Ba2Zn3Sn2GeAu8 (space group P4/mmm); ML-r²SCAN+rVV10; smallest principal Drude plasma energy ħω_p 3.08 eV
La5RuS2 (space group Pbam); ML-DFT (r2SCAN); imaginary part of the interband dielectric function at 2 eV 11.9